Estimates from a network trained on simulations for real and hypothetical materials

ML-r2SCAN run on RhMgS (Pca21, no. 29) finished: bulk modulus = 115 GPa
ML-r2SCAN+rVV10 run on Ca4In8SbAs7 (P4/mmm, no. 123) finished: predicted band gap = 0.0 eV
ML-r2SCAN+rVV10 run on amorphous Ge13As28Cr6Te53 (remark: a learned potential made the glass) finished: formation energy = 0.1 eV/atom
ML-r2SCAN+rVV10 with HSE06 band edges run on rhombohedral NaHF2(01-12) contacted by bcc Li(110) (remark: this method failed a lab check) finished: electron barrier = 1.1 eV
ML-r2SCAN+rVV10 with HSE06 band edges run on Fm-3m LiH(100) on Pnma SnSe(100) finished: valence offset (film less substrate) = -0.7 eV
ML-RPBE run on Cu3NiSiS5 (R-3m, no. 166), (01-18) slab finished: surface energy = 0.2 J/m²
ML-r2SCAN on a learned potential's paths run on Li2NiN (P6/mmm, no. 191), diffusion of interstitial Ni, path: the easiest finished: migration barrier = 0.7 eV
ML-r2SCAN+U and HSE06 run on MgZnBi2Ru2O8 (P-1, no. 2) finished: electronic permittivity = 6.6
ML-HSE06 run on AgBeNbO4 (Pnma, no. 62), Cr substituting for Nb (remark: further charges may be stable) finished: transition level above valence band (0/-1) = 1.1 eV
ML-r2SCAN with HSE06's shift run on glassy 58.2SiO2–18.4K2O–14.9Na2O–8.5P2O5 (mol%) (remark: a learned potential made the glass; this method failed a lab check) finished: predicted Tauc gap = 5.8 eV
ML-r2SCAN run on Mg2CdTe3 (Cmc21, no. 36) (remark: without LO-TO splitting) finished: highest zone-center phonon frequency = 256 cm⁻¹
ML-HSE06 run on LiMg4C4N8F (P-31c, no. 163), (10-11) slab, from the bulk band edges finished: ionization potential = 6.2 eV
ML-r2SCAN+rVV10 with HSE06 band edges run on orthorhombic SrCaSi(100) on a rhombohedral Bi2Te2Se(0001) substrate finished: valence offset (film less substrate) = 0.9 eV
ML-r2SCAN run on ScAl2Cu7Ni6 (P4/mmm, no. 123), (111) slab finished: adsorption energy of H2O by r2SCAN = -0.8 eV
ML-r2SCAN run on BaRhSb2 (Cmcm, no. 63), (010) slab finished: work function = 4.3 eV
ML-r2SCAN run on PbTl4O7 (Pmn21, no. 31) finished: formation energy = -0.8 eV per atom
ML-r2SCAN+U run on BaCu3O4 (Pm-3n, no. 223) finished: formation energy = -1.3 eV per atom
ML-r2SCAN+rVV10 run on KEuI3 (Cmcm, no. 63) finished: mean electron effective mass = 0.6 electron masses
ML-r2SCAN+U and HSE06 run on Na12BeNiO8 (P-1, no. 2) finished: static dielectric constant = 7
ML-r2SCANh run on Sn8O7Te8S (R3, no. 146) finished: formation energy = -0.8 eV per atom
ML-r2SCAN+rVV10 run on monolayer GeS in contact with Cu(111) finished: unrelaxed work of separation = 1.1 J/m²
ML-r2SCAN+rVV10 run on Ti2GeO6 (I41/amd, no. 141), (110) slab finished: surface energy = 1.0 J/m²
ML-HSE06 with spin–orbit coupling run on interface of HgCdSe (Hg fraction 0.1875) with AlSb on In0.875Al0.125As(001) (remark: this method failed a lab check) finished: electron barrier from the first layer into the second = 1.4 eV
an ML model of the bands' velocities (r2SCAN, with PBEsol's spin-orbit correction) run on Mg2Ni3As (Amm2, no. 38) finished: plasma energy in r2SCAN = 3.6 eV